We used a machine-learned model to estimate what the named method would give for every value below; these are not calculations or measurements. Some random noise has been added.

At the ML-predicted DFT-r2SCAN level, the segregation energy per dopant atom for In substituting for Si at the interface between platinum monogermanide (MnP type) and silicon(001) (remark: an idealized interface) is -1.3 eV.
Going by ML-predicted DFT-r2SCAN, the bulk-to-interface segregation energy for the copper/germanium(001) heterointerface hosting In on a host lattice site (remark: an idealized interface) should be -0.92 eV.
The ML-predicted DFT-r2SCAN value of the dopant segregation energy (positive if the dopant prefers the semiconductor interior to every interface site) for an interstitial Li atom at the interface that silicon(110) forms with CuAl (remark: an idealized interface) is -0.8 eV.
For C on a host lattice site sitting between the vanadium film and the silicon(110) surface (remark: an idealized interface), the segregation energy (dopant energy at the best interface site minus that inside the semiconductor) expected from ML-predicted DFT-r2SCAN is -1.52 eV.
With the ML-predicted DFT-r2SCAN functional, the bulk-to-interface transfer energy (dopant energy at the best interface site minus that in the semiconductor) for the rhenium monosilicide (relaxed from COD 4124670)/silicon(111) heterointerface hosting one Sb atom in place of a host Si atom (remark: an idealized interface) works out to -0.86 eV.
The value we adopt for the ML-predicted DFT-r2SCAN bulk-to-interface transfer energy (dopant energy at the best interface site minus that in the semiconductor) of a substitutional Sb atom at the junction of zirconium monogermanide and SiGe(001) (remark: an idealized interface) is -1.43 eV.
Checked the ML-predicted DFT-r2SCAN segregation energy per dopant atom for amorphous Zr0.8Sc0.2O1.9 on germanium(001) with an extra Li atom between lattice sites at the interface (remark: an idealized interface; a learned potential made the glass) and got about -2.64 eV.
[ML-predicted DFT-r2SCAN] The interfacial segregation energy for an interstitial vanadium atom at the interface between pentavanadium trisilicide and SiGe(110) (remark: an idealized interface) is -3.0 eV.
Within ML-predicted DFT-r2SCAN, the dopant segregation energy for a single Te atom replacing Si at the boundary between silicon(111) and a film of ScPd3 (remark: an idealized interface) comes to -1.8 eV.
ML-predicted DFT-r2SCAN | the La2Ni3/silicon(001) interface with interstitial B (remark: an idealized interface) | segregation energy (energy change on moving the dopant from inside the semiconductor to its most stable interface site) | -3.70 eV
For the Hf3Si2/silicon(001) heterointerface hosting Ga at a site normally held by Si (remark: an idealized interface), we find the ML-predicted DFT-r2SCAN segregation energy (final minus initial energy as the dopant leaves the semiconductor interior for the best interface site) to be -1.5 eV.
